# ML estimates for known or invented materials (not first-principles results)

orthorhombic Al2HgSiAs4(110) surface (Pmn2_1) was studied in an ML model of the study of adsorption in HSE06+D4 (starting from r2SCAN's structures), where its HSE06-D4 Ead of H equals 0.52 eV.
Within ML-r2SCAN meta-GGA, orthorhombic InRu2Sb (Pmn2_1) is found to have a G of 66 GPa.
Within ML-r2SCAN+rVV10, monoclinic Re3RhNiN5(110) surface (C2/m) is found to have a workfunction of 5.07 eV.
tetragonal HfCrBaO6 (P-42_1m) was studied in ML-r2SCAN meta-GGA, where its me* equals 6.9 mₑ.
Within ML-HSE06 hybrid DFT, the Pt_{Mg} defect in tetragonal Cd2HgMgS4 (I-42m) (remark: further charges may be stable) is found to have a (0/1+) charge transition level above the VBM of 0.86 eV.
Within ML-HSE06 hybrid DFT, HfGeTe3 (Pnma) is found to have an estimated energy gap of 0.66 eV.
monoclinic Bi2Na4O5 (C2/c) was studied in ML-HSE06 hybrid DFT, where its ε_inf equals 3.63.
The (100) surface of Pr6NiN2O13Cl5 (P-1) was studied in ML-r2SCAN+rVV10 (remark: 4f levels left out), where its IP equals 6.46 eV.
Within ML-r2SCAN meta-GGA, tetragonal CoAlScSi2 (I-4m2) is found to have a Drude plasma frequency of 3.65 eV.
rhombohedral Ir4Ta(11-20) surface (R-3m) was studied in ML-r2SCAN meta-GGA, where its workfunction equals 4.76 eV.
Within ML-r2SCAN+rVV10, a-S0.82Ga0.18 (remark: a learned potential made the glass) is found to have a formation energy per atom (E_form) of -0.20 eV per atom.
Within ML-G0W0 with spin-orbit coupling, Ag2LaTlS4 (Pc) is found to have an estimated energy gap of 1.41 eV.
Within ML-r2SCAN meta-GGA, CaZn3As3 (P63mc) is found to have a bulk modulus B of 62 GPa.
The (010) surface of Y3ScCu2 (Pmc21) was studied in ML-r2SCAN meta-GGA, where its workfunction equals 3.05 eV.
orthorhombic Sn5Co3Sm2 (Ibam) was studied in ML-r2SCAN meta-GGA (remark: 4f levels left out), where its estimated energy gap equals 0.00 eV.
The Cl_{O} defect in tetragonal LuNbO4 (lutetium niobate) (I4_1/a) was studied in ML-HSE06 hybrid DFT (remark: further charges may be stable), where its (1−/0) charge transition level above the VBM equals 4.50 eV.
triclinic W15H14N4O6 (P-1) was studied in ML-r2SCAN+rVV10, where its hole effective mass equals 4.9 mₑ.
hexagonal Al2CoHf6 (P-62m) was studied in ML-r2SCAN meta-GGA, where its G equals 69 GPa.
Within ML-r2SCAN+rVV10, the (001) surface of K2CdCl4 (I4/mmm) (from the bulk band edges) is found to have an IP of 6.48 eV.
Within ML-r2SCAN with HSE06 band edges, the Cl_{O} defect in triclinic NaPrSe2O8 (P-1) (remark: further charges may be stable; 4f levels left out) is found to have a (0/1+) charge transition level above the VBM of 2.82 eV.
Within ML-r2SCAN+rVV10, the (0001) surface of CsBaGe2BrF6 (R-3) (from the bulk band edges) is found to have an IP of 5.89 eV.
orthorhombic Ta4CaN6 (Cmcm) was studied in ML-r2SCAN meta-GGA, where its Drude plasma frequency equals 2.85 eV.
Within ML-r2SCAN+rVV10, P2O5(100)/Ir(111) (remark: this method failed a lab check) is found to have an ideal work of separation of 0.41 J m-2.
trigonal Ta2Ba4O9 (P321) (T = 300 K) was studied in ML-r2SCAN meta-GGA, where its lattice thermal conductivity without isotope scattering equals 1.31 W/m·K.